At the ML-r2SCAN+rVV10 level, SrTiO₃(100) covered by Ni₃C(011̄2), coincidence cell 2 (remark: this method failed a lab check) shows a work of separation of 2.16 J/m².
According to ML-r2SCAN+rVV10, CdTe(110) covered by Zr₃GeO₈(001) (remark: this method failed a lab check) has a work of separation of 0.39 J/m².
At the ML-r2SCAN+rVV10 level, ZnSnO₃(112̄0) covered by Y₂MoO₆(010) (remark: this method failed a lab check) shows a work of separation of 2.36 J/m².
At the ML-r2SCAN+rVV10 level, Fe(110) covered by Th(111) (remark: this method failed a lab check) shows a work of separation of 3.54 J/m².